Estimates, from a fitted model

# ML-estimated elastic constant C44 [gigapascals]; ML-estimated formation enthalpy [eV/atom]; ML-estimated volume per atom [Å³]
BeCd3Au9 is 37.1 -0.14 16.95
rubidium phosphide (RbP3) is 7.0 -0.33 29.1
ORh3 is 82 -0.26 12.45
Fe0.4Mn0.6 is 118 -0.04 12.17
Mg3B2Si3O12 is 76 -3.1 9.59
Ce2TmPt2 is 26.3 -1.0 25.2
molybdenum chloride (MoCl6) is 7.0 -0.9 25.9
PtNi2 intermetallic is 114 -0.09 12.45
LiBrO3 is 18.0 -0.74 13.27
copper nickel oxide (Cu1.95Ni0.05O) is 11.9 -0.60 12.77
KLiSeO4 is 16.4 -1.7 15.48
lanthanum terbium sulfide (LaTbS3) is 36.8 -2.4 23.7
hafnium chromium silicide (Hf2Cr5Si) is 102 -0.28 14.12
potassium europium chloride (KEuCl4) is 8.9 -2.4 28.2
MnZn2O4 is 75 -1.9 10.51
Ga0.8Ni4.424Ir1.896W0.88 intermetallic is 128 -0.22 12.49
LuNi2Cd2N is 55 -0.51 14.95
GaMo intermetallic is 111 -0.18 15.17
manganese copper rhenium oxide (MnCu2ReO6) is 25.2 -1.4 12.57
HoPt4Al8 intermetallic is 69 -0.9 16.18
Sb7F3 is 18.6 -0.8 24.9
KBr0.2Cl0.8 is 6.2 -2.2 32.1
VMnTi intermetallic is 58 -0.16 14.23